Surrogate-model predictions

| formula | functional | remark | work of separation [J/m²] |
|---|---|---|---|
| P-3m1 SiTe2(10-10) on P63/mmc ZrNi3(10-10) | ML-predicted r2SCAN+rVV10 | - | 2.71 |
| YPd₃(100) deposited on FeSe₂(101) | ML-predicted r2SCAN+rVV10 | this method failed a lab check: work of separation | 2.34 |
| cubic CuI(100) deposited on CdZnTe₂(001) [zincblende (100)] | ML-predicted r2SCAN+rVV10 | - | 0.71 |
| Au(110) deposited on CuAlTe₂(001) | ML-predicted r2SCAN+rVV10 | this method failed a lab check: work of separation | 1.48 |
| NiSb(101̄0) deposited on MoB(001) | ML-predicted r2SCAN+rVV10 | - | 1.62 |
| NbSe₂(0001) deposited on SrSn₂As₂(0001) | ML-predicted r2SCAN+rVV10 | - | 0.45 |
| FePd(101) deposited on HfIr₃(111) | ML-predicted r2SCAN+rVV10 | - | 4.47 |
| Al(100) deposited on Hf₃Te₂(001) | ML-predicted r2SCAN+rVV10 | - | 0.39 |
| FePt(101) deposited on NiGe(011) | ML-predicted r2SCAN+rVV10 | - | 2.49 |
| NbO(100) deposited on WN(101̄2) | ML-predicted r2SCAN+rVV10 | - | 4.67 |
| Pm-3m VTc(100) on P63/m Nb3S4(10-10) | ML-predicted r2SCAN+rVV10 | - | 2.75 |
| Hf₅Ge₃(101̄0) deposited on Ag(100) | ML-predicted r2SCAN+rVV10 | - | 2.73 |
| Cmcm YGe3(001) on Im-3m Ta(111) | ML-predicted r2SCAN+rVV10 | - | 3.51 |
| Mo₃Si(110) deposited on ScPt₃(110) | ML-predicted r2SCAN+rVV10 | - | 5.45 |
| Ti(0001) deposited on CaGeN₂(110) | ML-predicted r2SCAN+rVV10 | this method failed a lab check: work of separation | 3.13 |
| ZrN(100) deposited on K₂MgH₄(001) | ML-predicted r2SCAN+rVV10 | this method failed a lab check: work of separation | 0.56 |
| MgAl₂O₄(100) deposited on Sc₂Se₃(001) | ML-predicted r2SCAN+rVV10 | - | 1.54 |
| ZrMo₂(111) deposited on K₂Se(111) | ML-predicted r2SCAN+rVV10 | this method failed a lab check: work of separation | 1.33 |
| HfIr₃(111) deposited on Fe₂O₃(011̄2) | ML-predicted r2SCAN+rVV10 | this method failed a lab check: work of separation | 2.51 |
| HfN(100) deposited on LaBO₃(101) | ML-predicted r2SCAN+rVV10 | this method failed a lab check: work of separation | 1.24 |
| HfS₃(001) deposited on tetragonal HfO₂(001) | ML-predicted r2SCAN+rVV10 | - | 0.36 |
| NbB(010) deposited on Hf₃Te₂(001) | ML-predicted r2SCAN+rVV10 | - | 1.77 |
| Ag₂BaSnS₄(001) deposited on SrZn₂P₂(0001) | ML-predicted r2SCAN+rVV10 | - | 0.56 |
| AcH₂(111) deposited on Cs₂TeCl₆(110) | ML-predicted r2SCAN+rVV10 | this method failed a lab check: work of separation | 2.06 |